Estimates for ideal, clean interfaces

Q: What does ML-estimated r²SCAN+rVV10 give for a film of Ga(001) [Cmce] on Pd<sub>13</sub>Te<sub>3</sub>(111) [Fd-3m]?
A: The ideal work of separation (W<sub>sep</sub>) is 3.24 J/m^2.

Task: estimate the ML-estimated r²SCAN+rVV10 result for P63/mmc Zr2InN(0001) on P63/mmc TiSe(10-10).
Answer: ideal work of separation (W<sub>sep</sub>) 2.51 J/m^2

Task: estimate the ML-estimated r²SCAN+rVV10 result for a film of Co<sub>2</sub>MnGe(110) [Fm-3m] on La<sub>2</sub>Si<sub>2</sub>O<sub>7</sub>(011) [P2<sub>1</sub>/c] (remark: this method failed a lab check: work of separation).
Answer: ideal work of separation (W<sub>sep</sub>) 0.95 J/m^2

Q: What does ML-estimated r²SCAN+rVV10 give for a film of YNi<sub>2</sub>(111) [Fd-3m] on GaF<sub>3</sub>(0001) [R-3c] (remark: this method failed a lab check: work of separation)?
A: The ideal work of separation (W<sub>sep</sub>) is 4.08 J/m^2.

Q: What does ML-estimated r²SCAN+rVV10 give for a film of Ti<sub>4</sub>O<sub>5</sub>(100) [I4/m] on V<sub>2</sub>GaC(0001) [P6<sub>3</sub>/mmc]?
A: The ideal work of separation (W<sub>sep</sub>) is 3.31 J/m^2.

Task: estimate the ML-estimated r²SCAN+rVV10 result for a film of LaZn<sub>5</sub>(10-10) [P6/mmm] on SnSe(010) [Cmcm] (remark: this method failed a lab check: work of separation).
Answer: ideal work of separation (W<sub>sep</sub>) 1.31 J/m^2

Task: estimate the ML-estimated r²SCAN+rVV10 result for a film of Cu(100) [Fm-3m] on BaAu<sub>2</sub>P<sub>4</sub>(001) [Fddd] (remark: this method failed a lab check: work of separation).
Answer: ideal work of separation (W<sub>sep</sub>) 2.14 J/m^2

Q: What does ML-estimated r²SCAN+rVV10 give for a film of Gd<sub>2</sub>BiO<sub>2</sub>(101) [I4/mmm] on Ti<sub>5</sub>Te<sub>4</sub>(110) [I4/m]?
A: The ideal work of separation (W<sub>sep</sub>) is 1.33 J/m^2.

Q: What does ML-estimated r²SCAN+rVV10 give for a film of Cr<sub>2</sub>AlC(0001) [P6<sub>3</sub>/mmc] on Pt<sub>3</sub>Te<sub>4</sub>(0001) [R-3m]?
A: The ideal work of separation (W<sub>sep</sub>) is 2.52 J/m^2.

Task: estimate the ML-estimated r²SCAN+rVV10 result for I41md TaAs(001) on P4132 Ta3Al2C(100).
Answer: ideal work of separation (W<sub>sep</sub>) 4.41 J/m^2

Q: What does ML-estimated r²SCAN+rVV10 give for a Li(110) coating on KTaO<sub>3</sub>(110) (cubic perovskite structure) (remark: this method failed a lab check: a work of adhesion's change between two substrates)?
A: The separation work is 1.44 J/m^2.

Q: What does ML-estimated r²SCAN+rVV10 give for a film of Ru<sub>2</sub>Si(010) [Pnma] on ZrW<sub>2</sub>(110) [Fd-3m]?
A: The ideal work of separation (W<sub>sep</sub>) is 5.44 J/m^2.

Task: estimate the ML-estimated r²SCAN+rVV10 result for a film of BaTe(100) [Fm-3m] on Cu<sub>2</sub>ZnSnSe<sub>4</sub>(100) [I-4].
Answer: ideal work of separation (W<sub>sep</sub>) 0.42 J/m^2

Q: What does ML-estimated r²SCAN+rVV10 give for P63/m Si3N4(0001) on R-3m Sb2Te3(0001)?
A: The ideal work of separation (W<sub>sep</sub>) is 0.97 J/m^2.

Task: estimate the ML-estimated r²SCAN+rVV10 result for a film of CaSnO<sub>3</sub>(0001) [R-3] on PbBr<sub>2</sub>(001) [Pnma].
Answer: ideal work of separation (W<sub>sep</sub>) 0.39 J/m^2

Q: What does ML-estimated r²SCAN+rVV10 give for a film of V<sub>5</sub>Si<sub>3</sub>(100) [I4/mcm] on Bi<sub>2</sub>MgO<sub>6</sub>(100) [P4<sub>2</sub>/mnm] (remark: this method failed a lab check: work of separation)?
A: The ideal work of separation (W<sub>sep</sub>) is 5.7 J/m^2.